Neural-network predictions for possibly hypothetical materials:

[ML-r²SCAN] Sc3PTe (space group P21/m): room-temperature resistivity = 91 micro-ohm cm
[ML-r²SCAN] NdHf7In8Pd8 (space group Cm): room-temperature resistivity = 87 micro-ohm cm
[ML-r²SCAN] Ni2TcPtTa2B4 (space group Pmm2): room-temperature resistivity = 57 micro-ohm cm
[ML-r²SCAN] IrTbGe (space group Pnma): room-temperature resistivity = 60 micro-ohm cm
[ML-GGA-PBEsol] Y4N3 (space group Pm-3m): room-temperature resistivity = 24.9 micro-ohm cm
[ML-GGA-PBEsol] Al2Y2La (space group P4/mbm): room-temperature resistivity = 96 micro-ohm cm
[ML-GGA-PBEsol] Ca3Co2Ga7 (space group C2/c): room-temperature resistivity = 64 micro-ohm cm
[ML-GGA-PBEsol] EuMnB20Ru4W15 (space group P-4m2): room-temperature resistivity = 39.5 micro-ohm cm
[ML-r²SCAN] Nb2CS2 (space group P-3m1): room-temperature resistivity = 89 micro-ohm cm
[ML-r²SCAN] Pd10Al3Mg4Se2 (space group R3m): room-temperature resistivity = 30.0 micro-ohm cm
[ML-r²SCAN] WTiB2 (space group Amm2): room-temperature resistivity = 12.0 micro-ohm cm
[ML-GGA-PBEsol] RuCu2O3 (space group R-3m): room-temperature resistivity = 63 micro-ohm cm
[ML-r²SCAN] Ti7ScSb4 (space group P-1): room-temperature resistivity = 141 micro-ohm cm
[ML-GGA-PBEsol] Sn4Au3Rb (space group P4/mmm): room-temperature resistivity = 24.5 micro-ohm cm
[ML-PBEsol + spin-orbit coupling] Ti6MnP2 (space group P-62m): room-temperature resistivity = 79 micro-ohm cm
[ML-GGA-PBEsol] Au8PdCa3 (space group R3m): room-temperature resistivity = 19.5 micro-ohm cm
[ML-GGA-PBEsol] Ru2Tc3Hf3Y2 (space group I4mm): room-temperature resistivity = 11.2 micro-ohm cm
[ML-r²SCAN] MnBe5Co3GePd5 (space group P4/mmm): room-temperature resistivity = 12.1 micro-ohm cm
[ML-r²SCAN] Au3CuMg4 (space group R-3m): room-temperature resistivity = 6.1 micro-ohm cm
[ML-GGA-PBEsol] Bi2In8Mg6ErAs (space group Pmm2): room-temperature resistivity = 32.9 micro-ohm cm
[ML-r²SCAN] NbHfCAs (space group P63mc): room-temperature resistivity = 23.5 micro-ohm cm
[ML-r²SCAN] Cu14MnGe (space group Amm2): room-temperature resistivity = 11.8 micro-ohm cm
[ML-r²SCAN] Ti3TaN2 (space group Cmcm): room-temperature resistivity = 24.1 micro-ohm cm
[ML-r²SCAN] Ca7Sr5 (space group Pmm2): room-temperature resistivity = 25.6 micro-ohm cm